Mo (space group Im-3m), dilute Zr solute; ML-r2SCAN meta-GGA; solution energy E_sol (elemental solute reference) -0.2 eV
carbon (space group P63/mmc), Ga at infinite dilution; ML-r²SCAN+rVV10; solution energy E_sol (elemental solute reference) 6.9 eV
hafnium metal (space group P63/mmc), V at infinite dilution; ML-r2SCAN meta-GGA; solution energy E_sol (elemental solute reference) 0.6 eV
elemental tantalum (space group Im-3m), Ge at infinite dilution; ML-r2SCAN meta-GGA; solution energy E_sol (elemental solute reference) -0.6 eV
Sb (space group R-3m), dilute Si solute; ML-r²SCAN+rVV10; solution energy E_sol (elemental solute reference) 0.7 eV
body-centered tetragonal indium metal, Co at infinite dilution; ML-r2SCAN meta-GGA; solution energy E_sol (elemental solute reference) 1.5 eV
aluminium (space group Fd-3m), P at infinite dilution; ML-r2SCAN meta-GGA; solution energy E_sol (elemental solute reference) 0.5 eV
fcc copper, Ti at infinite dilution; ML-r2SCAN meta-GGA; solution energy E_sol (elemental solute reference) 0.3 eV
elemental ruthenium (space group P63/mmc), Zn at infinite dilution; ML-r2SCAN meta-GGA; solution energy E_sol (elemental solute reference) 0.5 eV
elemental manganese (space group Im-3m), Ca at infinite dilution; ML-r2SCAN meta-GGA; solution energy E_sol (elemental solute reference) 2.1 eV
Re (space group P63/mmc), dilute Zn solute; ML-r2SCAN meta-GGA; solution energy E_sol (elemental solute reference) 0.7 eV